Estimates, from a fitted model

Columns: ML-estimated bulk modulus [GPa]; ML-estimated formation energy [eV/at.]; ML-estimated melting point [K]; ML-estimated thermal conductivity [W/(cm K)]
Y2SeO2: 114 -3.57 2300 0.082
BaF6Ni2: 68 -2.92 1400 0.0278
Fe2Sb3: 80 -0.08 1100 0.0293
LiNi2B2C (I4/mmm): 161 -0.26 1500 0.331
CsErO2: 88 -3.00 2000 0.0208
CSe: 6.6 0.64 310 0.061
CoZnSn3Pd: 110 -0.29 950 0.222
Mn2Mo4W6O23: 197 -2.12 1600 0.064
WOCl2: 36.5 -1.38 870 0.053
CeGeO4: 171 -2.84 1800 0.080
RbEuMo2O8: 56 -2.53 1400 0.0268
Al12Se: 73 -0.16 970 0.471
KNa6AsP22: 21.3 -0.29 760 0.0165
Zr0.9Hf0.1C0.94: 223 -1.07 3600 0.285
Ga6C: 74 0.03 580 0.154
GdIn7Pt2 (I4/mmm): 79 -0.55 1200 0.249
Na2Ir0.84Ru0.16O3: 84 -1.44 1200 0.0325
Na3PbF5: 40.4 -2.70 940 0.0158
B2SiO5: 85 -2.87 1200 0.101
Mn3Mo3N: 226 -0.24 1700 0.057
ZrZn6WS10: 58 -1.01 1500 0.0201
CeLaAu: 45.9 -0.57 1200 0.0399
KLaNiS3: 34.1 -1.56 1400 0.0141
Ca8Cr3Pd3O23: 92 -2.25 1500 0.0257